* amorphous Ge0.22Te0.78: ML-r2SCAN+D3 (remark: a learned potential made the glass) estimated E_gap (excl. tail states) 0.92 eV
* amorphous Si0.49B0.41P0.1O1.845: ML-r2SCAN+rVV10 (remark: a learned potential made the glass) Young's modulus (Y) 44.1 GPa
* Nb2Ga8Fe2Rh5 (I4/mmm), (112) surface: ML-r2SCAN workfunction 4.50 eV
* Ti4Ba2O9F2 (No. 12): ML-r2SCAN electron band mass 2.57 m0
* Ag8Te3Se (No. 1): ML-HSE06 with spin-orbit coupling estimated E_gap 0.30 eV
* RuFeTiSi (No. 216), silicon-site phosphorus, under the most favorable growth conditions for the defect: ML-r2SCAN with HSE06 band edges (remark: further charges may be stable) E_form (E_F at midgap) 1.81 eV
* ZnS0.3125Se0.1875Te0.5–GaAs heterointerface on GaAs(001): ML-HSE06+SOC (remark: this method failed a lab check) conduction band offset of GaAs with respect to ZnS0.3125Se0.1875Te0.5 -0.42 eV
* Ga0.9375In0.0625As–AlSb0.3125P0.6875 heterointerface on GaAs(001): ML-HSE06+SOC (remark: this method failed a lab check) valence band offset of In0.0625Ga0.9375As with respect to AlP0.6875Sb0.3125 0.20 eV